We used a machine-learned model to estimate what the named method would give for every value below; these are not calculations or measurements. Some random noise has been added.

The short answer is that the ML-r2SCAN relaxed work of adhesion for the interface between Pb (111) and X1 oxyorthosilicate-structured La2SiO5 (100) containing B at 1.20 monolayer coverage (remark: not checked against measurements) is 0.7 J m-2.
For the Ptᵢ–Te_O complex in quartz (SiO₂) (P3₂21), ML-HSE06 gives the pair binding energy for neutral pair from neutral constituents (positive if bound) as 1.2 eV.
The pairwise binding energy obtained with ML-HSE06 for one Au atom in place of a host W atom and As substituting for Se on neighbouring sites in 1L-WSe2 (remark: all defects neutral) is 1.2 eV.
Applied to the vacancy-dopant cluster Al2ZnV in diamond-cubic Ge (Fd-3m), ML-HSE06 gives the total neutral-cluster binding energy as 1.86 eV.
ML-r2SCAN relaxed adhesion energy (work per area to split the interface, minimized over which surface keeps the impurity) for the Rh (111)/ZrO2 (-111) (baddeleyite type) boundary decorated with an amount of H equivalent to 3/4 ML (remark: not checked against measurements): about 0.28 J m-2.
Here the attachment energy (one extra neutral interstitial joining a neutral cluster, positive if bound) for the vacancy-dopant cluster In3V in diamond-cubic Ge (Fd3̄m, #227) with one Zr atom in an interstitial position attached is given by ML-HSE06 as about 1.66 eV.
For an extra Co atom between lattice sites located at the Si (110)/ZrMo2 (relaxed from COD 1522745) boundary (remark: an idealized interface), the ML-r2SCAN energy of segregation (dopant at the optimal interface site minus dopant in the semiconductor) is -3.7 eV.
We consider the Sc interstitial at the interface of amorphous Sc0.9Al0.1O1.5 on Si (001) (remark: an idealized interface; a learned potential made the glass), for which the ML-r2SCAN segregation energy per atom (most stable interface position minus a position inside the semiconductor) is about -3.64 eV.
Entry for the Ga-on-Ge substitution at the interface of Ge (001) with an overlayer of TiIr (remark: an idealized interface): ML-r2SCAN interfacial segregation energy = -0.7 eV.
Our ML-r2SCAN estimate of the bulk-to-interface segregation energy for a substitutional S atom sitting between the Ga film and the Si (110) surface (remark: an idealized interface) is -2.3 eV.
The short answer is that the ML-HSE06 binding energy of the complex (neutral defects, isolated defects minus complex) for a germanium–antimony defect pair (Ge_{In}–Sb_{Ga}) in CuAu-I ordered GaInAs2 (#115, long-range-ordered alloy) is 0.0 eV.
The entry for an interface holding F at an areal density of 11.8 nm^-2 between Rh (111) and HfO2 (001) (tetragonal zirconia type) (remark: not checked against measurements) records the ML-r2SCAN relaxed interfacial work of separation as about 0.4 J m-2.
Next is a hafnium–bromine defect pair (Hfᵢ–Br_Si) in zinc blende Si₀.₅Ge₀.₅ (F4̄3m, an ordered alloy), where ML-HSE06 puts the binding energy for neutral pair from neutral constituents (positive = bound) at 2.2 eV.
In the ML-HSE06 description of a defect pair of boron substituting for gallium and selenium substituting for arsenic (B$_{\mathrm{Ga}}$–Se$_{\mathrm{As}}$) in GaAs (gallium arsenide), the pair binding energy for neutral pair from neutral constituents (positive = bound) is about 0.3 eV.
